These notes report only estimates from a machine-learned model of what the named methods would give, not calculations or measurements. Some random noise has been added.

With exchange and correlation described by estimated hybrid DFT (HSE06), the pair binding energy for neutral pair from neutral constituents (energy released on pairing) for the Ta interstitial next to H incorporated on the Ge sublattice (Ta<sub>i</sub>–H<sub>Ge</sub>) in zinc-blende Si<sub>0.5</sub>Ge<sub>0.5</sub> (alloy in an ordered configuration) is 2.7 eV.
Density functional theory with estimated DFT (r2SCAN) puts the interface segregation energy (referenced to the dopant inside the semiconductor, negative if the best interface site attracts it) for the arsenic-on-Si substitution sitting between the Li film and the SiGe(110) surface (remark: an idealized interface) at -0.9 eV.
Estimated DFT (r2SCAN) predicts the interface segregation energy (referenced to the dopant inside the semiconductor, negative if the best interface site attracts it) for an interstitial zinc atom placed at the a-HfSiO4-on-Si(001) interface (remark: an idealized interface; a learned potential made the glass) to be -1.0 eV.
For the NbS/Si(001) interface with the Co_i defect (remark: an idealized interface), estimated DFT (r2SCAN) gives the interfacial dopant segregation energy as -2.2 eV.
Turning to N on As's site next to Sr on Al's site in zinc-blende AlAs (F-43m), the estimated hybrid DFT (HSE06) binding energy (positive if they attract) (between neutral defects) amounts to 1.7 eV.
The estimated hybrid DFT (HSE06) data give the total binding energy (neutral cluster relative to all its separate neutral parts, positive if bound) for a vacant site bordered by three Ge and one Al in substitutional positions in diamond cubic Si (No. 227) as 3.10 eV.
The short answer is that the estimated hybrid DFT (HSE06) complex binding energy (positive if bound) for neutral defects for silicon-site tantalum adjacent to a boron interstitial in zinc-blende SiGe (ordered mixed crystal) is 1.6 eV.
Property: complex binding energy (energy cost of separating the pair) for neutral defects; system: a H-for-O substitution next to Ru in an interstitial position in wurtzite OZn; estimated hybrid DFT (HSE06) value: 1.7 eV.
[estimated DFT (r2SCAN)] The work of separation for an overlayer of In(101) on ScB2(10-11) with oxygen at 6.0 atoms per nm² at the buried interface (remark: not checked against measurements) is 0.73 J m-2.
What does estimated r2SCAN+rVV10 give for the interfacial work of separation (both surfaces relaxed, impurity retained by the one that binds it more strongly) of VB(101) covered first with 1.0e15 fluorine atoms per square centimetre and then with Cu3Au(111) (remark: this method has passed no lab check, and failed one on pairs that react)? about 0.44 J m-2.
The estimated hybrid DFT (HSE06) functional places the binding energy E_b (energy released on pairing) for neutral pair from neutral constituents for the Fe_i–Br_S pair in cubic zinc sulphide at about 0.4 eV.
For interstitial fluorine at the plane of contact between Mo3Ge and Ge(001) (remark: an idealized interface), estimated DFT (r2SCAN) gives the interface segregation energy (referenced to the dopant inside the semiconductor, negative if the best interface site attracts it) as -1.05 eV.
The short answer is that the estimated DFT (r2SCAN) segregation energy per atom (most stable interface position minus a position inside the semiconductor) for an extra boron atom between lattice sites at the boundary between Si(001) and a film of TiSe (remark: an idealized interface) is -2.63 eV.
What does estimated DFT (r2SCAN) give for the best-site segregation energy (interface minus semiconductor interior) of a single chlorine interstitial at an interface site in the a-Y0.8Al0.2O1.5/Si(001) stack (remark: an idealized interface; a learned potential made the glass)? -5.4 eV.
